These calculated values have been blurred a little, so none is exact

| Crystal | Symmetry | System | Method | Remark | Result |
|---|---|---|---|---|---|
| monoclinic Ga2O3 | - | C in place of one O atom next to F replacing an O atom | approximate HSE06 | the host may rearrange around C_O–F_O(+3) | +3/+1 level, VBM-referenced 2.14 eV |
| diamond cubic Si | Fd-3m | one As atom in place of a host Si atom directly beside P occupying one Si site | approximate HSE06 | - | (+2/+1) level measured from the valence band maximum 0.92 eV |
| Cu2O | Pn-3m | interstitial Na diffusion, cuprite, charge +1 | approximate r2SCAN | - | kinetic barrier to long-range diffusion (in all three dimensions) 0.48 eV |
| 4H-SiC | - | complex of boron on the silicon site and sulfur replacing a carbon atom | approximate HSE06 | - | association energy for B_Si(-1) + S_C(+2) → B_Si–S_C(+1) 2.55 eV |
| monoclinic ZrO2 | - | C_O-Ca_Zr complex | approximate HSE06 | - | fixed-charge binding energy (q = -1) 0.57 eV |
| molybdenite (MoS2) | P63/mmc | C_S-Re_Mo pair | approximate HSE06 | the donor level of Re_Mo is probably too deep | complex binding energy, C_S(-1) + Re_Mo(0) → C_S–Re_Mo(-1) 1.39 eV |
| corundum (Al2O3) | - | nearest-neighbor pair of Zr in place of one Al atom and C in place of one O atom | approximate HSE06 | - | transition level above valence band (0/-1) 4.14 eV |
| rutile TiO2 | - | Be in interstitial configuration in the +2 charge state | approximate r2SCAN | - | hopping barrier for long-range diffusion (along [0 0 1]) 0.01 eV |
| rock-salt MgO | - | F on O's site next to Ti on Mg's site | approximate HSE06 | - | defect-pair binding energy for F_O(+1) + Ti_Mg(0) + e⁻ → F_O–Ti_Mg(0) -0.15 eV |
| hexagonal La2O3 | P-3m1 | hydrogen atom at an interstitial site beside hafnium at a lanthanum site | approximate HSE06 | a level of Hf_La(0) may be missing | binding energy, neutral complex from neutral partners 3.87 eV |
| CuAu-I ordered InGaAs2 | P-4m2 | complex of substitutional tellurium on the arsenic sublattice and a H_i interstitial, an ordered alloy | approximate HSE06 | - | complex binding energy with E_F at the valence band's top -0.3 eV |
| GeO2 | P42/mnm | Zr migration by the interstitial mechanism, rutile, charge +4 | approximate r2SCAN | In r2SCAN a form with the displaced host atom further from the guest, or the host further rearranged, lies up to 0.6 eV below the lowest compact form | activation energy for migration (in all three dimensions) 1.94 eV |
| crystalline InGaZnO4, with Ga and Zn ordered in rows | - | complex of Mg replacing a Zn atom and the Zn vacancy | approximate HSE06 | the host may rearrange around Mg_Zn–v_Zn(+1); a lower state of Mg_Zn–v_Zn(+1) may be missing | transition level above valence band (+1/-2) 1.02 eV |
| monoclinic HfO2 | P21/c | substitutional W on the Hf site in the first coordination shell of interstitial H | approximate HSE06 | - | ε(0/-1) referenced to the valence band edge 4.31 eV |
| zinc-blende GaSb | F-43m | Ga in place of one Sb atom paired with a Te atom occupying a Sb site | approximate HSE06 | Ga_Sb(0) may not be converged | binding energy, neutral complex from neutral partners 1.61 eV |
| beta-Si3N4 | - | Mg_Si-O_i complex | approximate HSE06 | Mg_Si–O_i(0) can rearrange into a lower defect; Mg_Si–O_i can rearrange into a lower defect | binding energy (positive if they attract) (between neutral defects) 1.25 eV |